Estimates for ideal, clean interfaces

ZrTe(11-20) (P-6m2) grown on AgScSe2(10-12) (P-3m1) / surrogate r²SCAN+rVV10 (remark: this method failed a lab check: work of separation) / work per unit area to separate the interface into two free surfaces 1.16 J m⁻²
AcOCl(001) (P4/nmm) grown on BaF2(110) (Fm-3m) / surrogate r²SCAN+rVV10 / work per unit area to separate the interface into two free surfaces 0.55 J m⁻²